Machine-learning estimates, not calculations

Calculations on Cmcm BaPd(111) on Fm-3m Rh2P(111) with estimated r2SCAN+rVV10 yield a separation work of 1.9 J/m².

With estimated r2SCAN+rVV10, we obtain for α-CaF2 (110) deposited on B1 LiH (100) a separation work of 0.67 J/m².

With estimated r2SCAN+rVV10, we obtain for cubic Nb3Pt (110) deposited on tetragonal MnO2 (100) (remark: this method failed a lab check: work of separation) a separation work of 4.26 J/m².

With estimated r2SCAN+rVV10, we obtain for ε-Ni3N (0001) deposited on cubic V3Sb (111) a separation work of 4.48 J/m².